Estimates for ideal, clean interfaces

1. P63/mmc Ti2AlC(0001) on Pnnm CaBr2(010): ML-estimated r²SCAN+rVV10 (remark: this method failed a lab check: work of separation) work of separation 1.02 J/m2
2. orthorhombic CuTe(001) on top of tetragonal SnO2(101): ML-estimated r²SCAN+rVV10 (remark: this method failed a lab check: work of separation) work of separation 0.38 J/m2
3. D03 LaMg3(110) on top of tetragonal TaAs(001): ML-estimated r²SCAN+rVV10 work of separation 2.99 J/m2
4. cubic ScPd3(100) on top of TaN(10-10) (P-62m): ML-estimated r²SCAN+rVV10 work of separation 3.7 J/m2
5. hexagonal Be(10-10) on top of tetragonal Ga2AsP(112) [zincblende (110)]: ML-estimated r²SCAN+rVV10 (remark: this method failed a lab check: work of separation) work of separation 1.48 J/m2
6. monoclinic Cu2GeS3(010) on top of cubic SrSe(100): ML-estimated r²SCAN+rVV10 work of separation 0.45 J/m2
7. Fm-3m ThN(110) on P63/mmc Zr(10-11): ML-estimated r²SCAN+rVV10 work of separation 2.86 J/m2
8. rhombohedral Ni3Se2(01-12) on top of cubic VN(100): ML-estimated r²SCAN+rVV10 work of separation 0.64 J/m2
9. β-MoTe2(001) on top of D03 LaMg3(100): ML-estimated r²SCAN+rVV10 work of separation 1.4 J/m2
10. Sr(001) on ZrSi(111) (FeB structure): ML-estimated r²SCAN+rVV10 (remark: this method has passed no lab check, and failed one on pairs that react) work of separation 1.46 J/m2
11. P-6m2 TaN(10-11) on Fm-3m Ba2MgWO6(111): ML-estimated r²SCAN+rVV10 (remark: this method failed a lab check: work of separation) work of separation 2.04 J/m2
12. Si-terminated RuSi(111) with a Ni(001) overlayer: ML-estimated r²SCAN+rVV10 (remark: this method has passed no lab check, and failed one on pairs that react) work of separation 4.21 J/m2